Machine-learning estimates for real and hypothetical materials

compound & space group & case & functional & E$_{vac}$ − E$_{VBM}$ [eV] \\
\hline
monoclinic Ca$_{2}$LaTaO$_{6}$(11$\bar{2}$) surface & P2$_{1}$/c, no. 14 & - & ML-r²SCAN & 5.7 \\
Rb2CdZn5O7 & Pmn21 & (110) surface & ML-r²SCAN & 4.2 \\